Mo2C/Si(100) Schottky junction, with Zr segregation by ML-r²SCAN -> interfacial energy per unit area (γ_int) 0.88 J m-2
La3ON(0001) (space group R-3, rhombohedral) by ML-RPBE -> E_ad of H using RPBE -0.84 eV
TiN(001) on a scheelite-type SrMoO4(001) substrate by ML-r2SCAN+rVV10 (remark: this method failed a lab check) -> work of separation 0.86 J m-2
YFe(001) (space group P-1, triclinic) by an ML model of the study of adsorption in HSE06+D4 (starting from r2SCAN's structures) -> ΔE_ads(CO) at the HSE06-D4 level -2.55 eV
In0.5Ga0.5As0.9375P0.0625/Al0.3125Ga0.6875As0.5Sb0.5 on Ge(001) by ML-HSE06+SOC (remark: this method failed a lab check) -> valence-band offset (In0.5Ga0.5As0.9375P0.0625 minus Al0.3125Ga0.6875As0.5Sb0.5) -0.35 eV
R-3m CdCN2(01-12) on P63mc CdS(10-10) by ML-r2SCAN+rVV10 with HSE06 band edges -> valence-band offset (CdCN2 minus CdS) 0.31 eV
Mg3NF3(100)/CaSe(100) stack by ML-r2SCAN+rVV10 (remark: this method failed a lab check) -> work of separation 0.70 J m-2
amorphous Sn75Mo14Ti11 oxynitride with 39% N by ML-r²SCAN (remark: a learned potential made the glass) -> energy of formation (E_form) -1.31 eV atom⁻¹
CuZn(110)/monolayer PtSe2 by ML-r2SCAN+rVV10 -> unrelaxed interfacial cleavage energy 0.92 J m-2
YPd2Cu2Ag(100) (space group Imm2, orthorhombic) by ML-r²SCAN -> surface energy σ 1.46 J m-2
Zr6ON6(101) (space group P2_1, monoclinic) by ML-r2SCAN+U -> workfunction 2.35 eV
Lu3YO6 (space group R-3, rhombohedral) by ML-r²SCAN -> isotropic average of the lattice thermal conductivity tensor at 300 K without isotopic disorder (phonon Boltzmann equation, r2SCAN meta-GGA) 12.1 W/m·K
Li6Fe2Co2SbO9 (space group P2_1/c, monoclinic) by ML-r2SCAN+U -> modulus of rigidity 67 GPa
WN2 (space group P-6m2, hexagonal), point defect Si_N by an ML model of the study of a defect (r2SCAN, against HSE06's band edges) (remark: further charges may be stable) -> defect formation energy (DFE) with E_F at the center of the band gap, under defect-favoring growth conditions 6.59 eV
Li3TaO4 (space group C222, orthorhombic), point defect V_O (q = 0), oxygen-rich environment by ML-r²SCAN -> defect formation enthalpy ΔH_f 6.64 eV
ScNi5Al7 (space group Imm2, orthorhombic) by ML-r²SCAN -> room-temperature resistivity 25.6 micro-ohm cm